Surrogate-model predictions

crystal; theory; remark; work of separation [J/m²]
orthorhombic CoB(001) on top of hexagonal Na3Sb(0001); estimated r2SCAN+rVV10; this method failed a lab check: work of separation; 1.42
Fm-3m Th(111) on I41/amd Mg2NF(001); estimated r2SCAN+rVV10; this method failed a lab check: work of separation; 1.35
P-3m1 Er2O2Se(0001) on R-3m KLaO2(0001); estimated r2SCAN+rVV10; -; 0.32
tetragonal Ti5Si4(101) on top of CsCl-type YbPd(110); estimated r2SCAN+rVV10; -; 2.61
Pm-3m PdCu3(111) on I4/mmm TiAl3(001); estimated r2SCAN+rVV10; -; 3.68
fcc Cu(100) on top of cubic TiNiSn(110); estimated r2SCAN+rVV10; this method failed a lab check: work of separation; 3.05
cubic Y2Ti2O7(110) on top of orthorhombic Sr2SnS4(100); estimated r2SCAN+rVV10; -; 0.84
P6/mmm NbB2(10-11) on P63/mmc Hf(10-10); estimated r2SCAN+rVV10; -; 3.96
monoclinic TaSe3(001) on top of tetragonal Hf3Ge2(110); estimated r2SCAN+rVV10; -; 2.61
orthorhombic Ir2Si(001) on top of cubic Ar(100); estimated r2SCAN+rVV10; this method failed a lab check: work of separation; 0.22
L12 NbRh3(100) on top of SiC(100) [F-43m]; estimated r2SCAN+rVV10; this method failed a lab check: work of separation; 5.81
tetragonal Ni2B(101) on top of rhombohedral Ni3Se2(11-20); estimated r2SCAN+rVV10; -; 3.62
hexagonal MnTe(10-10) on top of cubic LaAlO3(110); estimated r2SCAN+rVV10; -; 0.47
Imm2 Cu2SnTe3(010) on P42/mnm MgF2(110); estimated r2SCAN+rVV10; this method failed a lab check: work of separation; 0.22
hexagonal NbN(10-10) on top of tetragonal Ca4As2O(101); estimated r2SCAN+rVV10; this method failed a lab check: work of separation; 1.28
tetragonal PdHg(101) on top of tetragonal Ta2Ni(211); estimated r2SCAN+rVV10; -; 3.41
Pd(111) on Mo-ended Mo3Si(110) (A15 structure); estimated r2SCAN+rVV10; this method has passed no lab check, and failed one on pairs that react; 4.61
hexagonal close-packed Lu(10-11) on top of α-Ti3AlC2(0001); estimated r2SCAN+rVV10; -; 3.07
orthorhombic ScSi(001) on top of orthorhombic Pt3Ge2(001); estimated r2SCAN+rVV10; -; 2.35
Co(0001) on B-ended TiB2(0001) (aluminium diboride structure); estimated r2SCAN+rVV10; this method has passed no lab check, and failed one on pairs that react; 5.17
P-3m1 Ta2C(0001) on P6/mmm CoSn(20-21); estimated r2SCAN+rVV10; -; 4.09
B2 TbZn(100) on top of cubic TmAu(110); estimated r2SCAN+rVV10; -; 2.4
MoSi2-type OsAl2(001) on top of cubic Ge(100); estimated r2SCAN+rVV10; -; 1.88
Fm-3m TaN(100) on I4/mmm Sr4As2O(001); estimated r2SCAN+rVV10; this method failed a lab check: work of separation; 0.88